According to ML-r2SCAN+rVV10, SMo in Pmma has a predicted band gap of 0.00 eV. At the ML-r2SCAN+U level, EuFeTeO6 in P-31c shows a formation energy of -1.99 eV per atom. At the ML model of a dielectric-dependent hybrid + SOC level, the SrZr0.5Sn0.5O3/YInO3 heterojunction, coherently strained to (001)-oriented SrTiO3 (remark: this method failed a lab check) shows a hole barrier from the first layer into the second of -0.89 eV. According to ML-r2SCAN with HSE06 band edges, a Si dopant on a Ga site (Si_Ga) in RbGaCr2O8 in C2/m (remark: further charges may be stable) has a transition level above valence band (+1/0) of 2.61 eV. According to ML-r2SCAN on a learned potential's paths, migration of the Sr vacancy in Sr4Zr3TiO12 in I4mm (ion charge: 2, path: the easiest) has a migration barrier of 3.01 eV. At the ML-HSE level, Ga2V4S9 in C2/c shows an electronic permittivity of 9.4. According to ML-r2SCAN+rVV10, SrAl2O4 in I-42m has a bulk modulus of 87 GPa. According to ML-r2SCAN+rVV10 with HSE06 band edges, monolayer InSe on VSe2 (remark: this method failed a lab check) has an electron barrier of 1.05 eV. According to ML-r²SCAN, Y4Ge2SeS in P2/m has a formation energy of -1.66 eV per atom. At the ML-HSE level, Ca3GdTi4O12 in Pm shows a predicted band gap of 0.00 eV. At the ML-r2SCAN+rVV10 level, bismuth-silicon-antimony glass (53 at.% Bi, 29 at.% Si and 18 at.% Sb) (remark: a learned potential made the glass) shows a formation energy of 0.14 eV/atom. At the ML-r2SCAN, from the Fermi surface level, Y2NiIn in F-43m shows a mean plasma frequency of 3.70 eV. According to ML-HSE, amorphous As16Sb11Te61Si12 (remark: a learned potential made the glass) has a predicted gap without tail states of 1.42 eV. At the ML-HSE06 + SOC level, the SiSn (Sn content 3.125%)/AlGaP (Al content 18.75%) heterojunction, coherently strained to (001)-oriented Si0.75Ge0.25 (remark: this method failed a lab check) shows a hole barrier from the first layer into the second of 0.29 eV. According to ML-r2SCAN+rVV10 with HSE06 band edges, P-31c Ti3O(0001)/Pnma YCuS2(001) (remark: this method failed a lab check) has an electron barrier of 0.66 eV. At the ML-HSE level, Ba2CuSbO6 in I4/mmm shows a predicted band gap of 1.59 eV. According to ML-HSE, Fr2ReBr6 in Fm-3m has an electronic permittivity of 3.47. At the ML-r2SCAN+rVV10 level, CsKNa2F4 in P2/m shows a hole mass of 4.9 m_e. According to an ML model of the study of adsorption in HSE06 (starting from r2SCAN's structures), the (112) surface of VTaC2 in P4/mmm has an adsorption energy of N by HSE06 of -0.09 eV. At the ML-r²SCAN level, ThZr2Os3 in Pm-3m shows a shear modulus of 66 GPa. At the ML-r2SCAN+rVV10 with HSE06 band edges level, monolayer BiOI contacted by Zn(10-10) (remark: this method failed a lab check) shows an electron barrier of -0.32 eV. At the ML-GGA-PBEsol level, the (100) surface of AlMo5Ru6 in Fm-3 shows a work function of 4.52 eV. At the ML-r2SCAN+rVV10 level, the (021) surface of Mg3Bi2Te in C2/m shows a surface energy of 0.41 J/m². At the ML-r2SCAN with HSE06's shift level, Si18.6Al13.8Y8.1O38.7N20.8 glass (remark: a learned potential made the glass; this method failed a lab check) shows a predicted Tauc gap of 4.87 eV.